Estimates, from a fitted model

ML-estimated band gap [eV]
AgCdAsSe3 | 1.57
Sb2Se0.4S2.6 | 1.48
BaTlAs3S6 | 2.12
Sm$_2$Ag$_2$Se$_5$ (No. 15) | 1.27
FeNiO2 | 2.46
Ba3In2Ni3Se4O17 | 3.36
Pb$_{0.6}$Eu$_{2.4}$Sb$_4$S$_9$ | 1.18
SrS$_{0.9}$N$_{0.1}$ | 3.17